{"formula": "AgI₃K₂", "sg": "Pnma, No. 62", "case": "temperature: 300 K", "xc": "ML-r2SCAN+rVV10", "frequency below which heat is carried (50%) [cm-1]": 19.2}
{"formula": "MgHgCl4", "sg": "P-3m1", "case": "at 300 K", "xc": "ML-r2SCAN+U+rVV10", "frequency below which heat is carried (50%) [cm-1]": 36.0}
{"formula": "Bi₂CsKNdYb", "sg": "P4̄m2, No. 115", "case": "temperature: 300 K", "xc": "ML-r2SCAN+rVV10", "frequency below which heat is carried (50%) [cm-1]": 23.4}
{"formula": "AsO₃Y", "sg": "P2₁/c, No. 14", "case": "temperature: 300 K", "xc": "ML-r2SCAN meta-GGA", "frequency below which heat is carried (50%) [cm-1]": 58.7}
{"formula": "phosphoric anhydride (P₂O₅)", "sg": "C222₁, No. 20", "case": "temperature: 300 K", "xc": "ML-r2SCAN meta-GGA", "frequency below which heat is carried (50%) [cm-1]": 97}
{"formula": "MgO₅SrY₂", "sg": "C2/m, No. 12", "case": "temperature: 300 K", "xc": "ML-r2SCAN meta-GGA", "frequency below which heat is carried (50%) [cm-1]": 74.9}
{"formula": "C4H6N2O6", "sg": "P-1", "case": "at 300 K", "xc": "ML-r2SCAN+rVV10", "frequency below which heat is carried (50%) [cm-1]": 59.2}
{"formula": "CuAl3PN5", "sg": "P21", "case": "at 300 K", "xc": "ML-r2SCAN meta-GGA", "frequency below which heat is carried (50%) [cm-1]": 72.5}
{"formula": "HfNaO₄P", "sg": "Pnma, No. 62", "case": "temperature: 300 K", "xc": "ML-r2SCAN+U", "frequency below which heat is carried (50%) [cm-1]": 57.1}
{"formula": "BiCoO₆Se", "sg": "P3̄1c, No. 163", "case": "temperature: 300 K", "xc": "ML-r2SCAN+U", "frequency below which heat is carried (50%) [cm-1]": 82.2}
{"formula": "S₄SnSr₂", "sg": "Ama2, No. 40", "case": "temperature: 300 K", "xc": "ML-r2SCAN+rVV10", "frequency below which heat is carried (50%) [cm-1]": 37.3}
{"formula": "K₉O₁₃TaTe₂", "sg": "R3̄, No. 148", "case": "temperature: 300 K", "xc": "ML-r2SCAN meta-GGA", "frequency below which heat is carried (50%) [cm-1]": 40.0}
{"formula": "TbY2O4I", "sg": "P4/mmm", "case": "at 300 K", "xc": "ML-r2SCAN meta-GGA", "frequency below which heat is carried (50%) [cm-1]": 94}
{"formula": "S₄Sc₂Zn thiospinel", "case": "temperature: 300 K", "xc": "ML-r2SCAN meta-GGA", "frequency below which heat is carried (50%) [cm-1]": 49.0}
{"formula": "tin dibromide (SnBr₂)", "sg": "P3̄m1, No. 164", "case": "temperature: 300 K", "xc": "ML-r2SCAN+rVV10", "frequency below which heat is carried (50%) [cm-1]": 30.6}
{"formula": "PdMgF6", "sg": "P-1", "case": "at 300 K", "xc": "ML-r2SCAN meta-GGA", "frequency below which heat is carried (50%) [cm-1]": 66.5}
{"formula": "SrCaLa4O8", "sg": "R3m", "case": "at 300 K", "xc": "ML-r2SCAN meta-GGA", "frequency below which heat is carried (50%) [cm-1]": 43.5}
{"formula": "KLiO₅Si₂", "sg": "P2₁, No. 4", "case": "temperature: 300 K", "xc": "ML-r2SCAN meta-GGA", "frequency below which heat is carried (50%) [cm-1]": 101}
{"formula": "chalcopyrite AsGa₂Sb", "case": "temperature: 300 K", "xc": "ML-r2SCAN meta-GGA", "frequency below which heat is carried (50%) [cm-1]": 44.8}
{"formula": "Br₇Nb₃Te", "sg": "P3m1, No. 156", "case": "temperature: 300 K", "xc": "ML-r2SCAN+rVV10", "frequency below which heat is carried (50%) [cm-1]": 34.1}
{"formula": "F₂O₂Se", "sg": "Cmcm, No. 63", "case": "temperature: 300 K", "xc": "ML-r2SCAN+rVV10", "frequency below which heat is carried (50%) [cm-1]": 65.0}
{"formula": "Ba₂Cu₂HfS₅", "sg": "C2/m, No. 12", "case": "temperature: 300 K", "xc": "ML-r2SCAN meta-GGA", "frequency below which heat is carried (50%) [cm-1]": 42.7}
{"formula": "CuO₁₀Sc₄Zn₃", "sg": "C2/m, No. 12", "case": "temperature: 300 K", "xc": "ML-r2SCAN meta-GGA", "frequency below which heat is carried (50%) [cm-1]": 60.9}
{"formula": "HgS₃Te", "sg": "Cc, No. 9", "case": "temperature: 300 K", "xc": "ML-r2SCAN+rVV10", "frequency below which heat is carried (50%) [cm-1]": 19.6}
{"formula": "Gd₂MgO₄", "sg": "Cmcm, No. 63", "case": "temperature: 300 K", "xc": "ML-r2SCAN+U", "frequency below which heat is carried (50%) [cm-1]": 64.2}
{"formula": "barium orthothiosilicate (Ba₂SiS₄)", "sg": "Pnma, No. 62", "case": "temperature: 300 K", "xc": "ML-r2SCAN+rVV10", "frequency below which heat is carried (50%) [cm-1]": 35.6}
{"formula": "tin niobate (SnNb₂O₆)", "sg": "Pbcn, No. 60", "case": "temperature: 300 K", "xc": "ML-r2SCAN meta-GGA", "frequency below which heat is carried (50%) [cm-1]": 58.9}
{"formula": "AlBa₂O₅Pr", "sg": "P2₁, No. 4", "case": "temperature: 300 K", "xc": "ML-r2SCAN meta-GGA", "frequency below which heat is carried (50%) [cm-1]": 69.8}
{"formula": "BaF₆MgZn", "sg": "P3̄1c, No. 163", "case": "temperature: 300 K", "xc": "ML-r2SCAN meta-GGA", "frequency below which heat is carried (50%) [cm-1]": 43.1}
{"formula": "NiTeSeO5", "sg": "P1", "case": "at 300 K", "xc": "ML-r2SCAN+rVV10", "frequency below which heat is carried (50%) [cm-1]": 42.9}
{"formula": "Br₇Nb₃S", "sg": "P3m1, No. 156", "case": "temperature: 300 K", "xc": "ML-r2SCAN+rVV10", "frequency below which heat is carried (50%) [cm-1]": 38.4}
{"formula": "Pt₃Sb₃TeYZr₂", "sg": "Cc, No. 9", "case": "temperature: 300 K", "xc": "ML-r2SCAN meta-GGA", "frequency below which heat is carried (50%) [cm-1]": 37.9}